Surrogate-model predictions for known or invented materials.

When GaN (0001) contacted by TiB is calculated with ML-DFT-r2SCAN, the specific interface energy γi is -0.36 J/m2.
We ran ML-HSE06 + SOC on a Si0.8125Ge0.1875/Si0.9375Sn0.0625 heterostructure on Ge(001) (remark: this method failed a lab check) and found that its barrier height for electrons going from the first layer to the second layer is -0.01 eV.
We ran ML-DFT-r2SCAN on CoPdSiZn (space group No. 111) and found that its estimated band gap is 0.00 eV.
We ran ML-r²SCAN on a learned potential's paths on C diffusion via vacancies in C4Ti3Y (space group No. 221) (path: the easiest) and found that its activation energy for migration is 1.90 eV.
When O8Sb3Tl (space group No. 2) is calculated with ML-r²SCAN+rVV10, the estimated band gap is 2.39 eV.
When CoCuAl3 (space group Cmcm) is calculated with ML-DFT-r2SCAN, the plasma frequency ωp is 4.39 eV.
We ran ML-r²SCAN+rVV10 on a (001)-oriented P2S6ScTl surface (space group No. 4) and found that its specific surface energy is 0.20 J/m2.
We ran ML-r²SCAN+rVV10 on OSe (space group No. 20) and found that its enthalpy of formation is -0.42 eV per atom.
When R-3m CdCl2(0001) on Fd-3m Si(110), fit 3 is calculated with ML-r²SCAN+rVV10 with HSE06 band edges, the barrier height for holes going from the film to the substrate is -3.45 eV.
We ran ML-r²SCAN+D3 on non-crystalline GeSiSeS (atomic ratio Ge:Si:Se:S = 6:14:66:14) (remark: a learned potential made the glass) and found that its estimated bandgap energy with band tails omitted is 1.93 eV.
When Se migration by the interstitial mechanism in Ti6Se (space group P-31c) (path: the easiest) is calculated with ML-r²SCAN on a learned potential's paths, the activation energy for migration is 1.51 eV.
We ran ML-r²SCAN+rVV10 with HSE06 band edges on Co at the Mo position (Co_Mo) in ordered W0.5Mo0.5Se2 (space group No. 35) (remark: further charges may be stable) and found that its transition level ε(1+/0) measured from the VBM is 0.27 eV.
We ran ML-DFT-PBEsol on Ta6RhBi (space group Cmcm) and found that its enthalpy of formation is -0.04 eV per atom.
When amorphous Ge18Sb8Se74 is calculated with ML-r²SCAN+D3 (remark: a learned potential made the glass), the ΔEf is -0.11 eV per atom.
We ran ML-r²SCAN0 on Ca(IO3)2·H2O (space group P21/c) and found that its enthalpy of formation is -1.06 eV per atom.
We ran ML-DFT-r2SCAN on CsGdH8N4 (space group No. 11) and found that its rigidity modulus is 8.2 GPa.